Surrogate-model predictions

estimated HSE gives lithium at an interstitial site complexed with a vacancy on the gallium sublattice in GaN (gallium(III) nitride) (remark: shallow levels aren't counted) an acceptor ionization energy (-/0) of 1.05 eV.

estimated HSE gives Sr on Hf's site next to interstitial Co in HfZrO4 (space group Pc) (an ordered alloy) (remark: shallow levels aren't counted) a double donor level (+/2+) above Ev of 1.13 eV.

surrogate HSE predicts that a fluorine substitutional on oxygen complexed with a copper substitutional on aluminum in theta-aluminum oxide (space group C2/m, monoclinic) (remark: shallow levels aren't counted) has a donor level (0/+) above Ev of 0.84 eV.

surrogate HSE gives a nitrogen substitutional on oxygen complexed with a nitrogen substitutional on oxygen in m-hafnia (remark: shallow levels aren't counted) a triple donor level (2+/3+) above Ev of 2.03 eV.

ML-estimated HSE gives lithium at an interstitial site complexed with a vacancy on the oxygen sublattice in beta-gallium(III) oxide (remark: shallow levels aren't counted) a transition level (+/3+) above Ev of 2.39 eV.

ML-predicted HSE predicts that sodium at an interstitial site complexed with an antimony substitutional on silicon in zinc-blende Si0.5Ge0.5 (space group F-43m, cubic) (ordered alloy structure) (remark: shallow levels aren't counted) has a transition level (0/2+) above Ev of 0.91 eV.

ML-HSE predicts that a chlorine substitutional on sulfur complexed with a boron substitutional on tungsten in 2H-tungsten disulphide (remark: shallow levels aren't counted) has a double acceptor level (2-/-) above Ev of 0.96 eV.

estimated HSE gives potassium at an interstitial site complexed with a vacancy on the nitrogen sublattice in β-silicon nitride (remark: shallow levels aren't counted) a double acceptor level (2-/-) above Ev of 4.88 eV.